Estimates, from a fitted model

For each compound: ML-estimated elastic constant c12 [GPa]; ML-estimated volume per atom [Å³]; ML-estimated thermal conductivity [W/m·K]
TmFe2B2C: 130, 10.72, 14
Yb0.54Nb0.46Te2: 20.8, 29.0, 1.1
Fe2.925Ca0.0761Ba0.0049Mg0.069Al1.9Si3O12: 111, 9.59, 4.3
intermetallic GdTb2: 24.9, 32.0, 6.4
Cs2Sr2MnF10 (cesium strontium manganese fluoride): 25.8, 17.47, 1.0
KCs2ScCl6 (potassium cesium scandium chloride): 11.0, 31.8, 0.9
YC6 (yttrium carbide): 81, 10.10, 42
RhBr3 (rhodium bromide): 17.2, 25.5, 2.0